Values estimated by a neural network for known or invented materials (not calculations).

ML-r2SCAN predicts that LaHf2Al9SbRh6 (I4/mmm) has a lowest plasmon energy ħω_pl of 17.1 eV.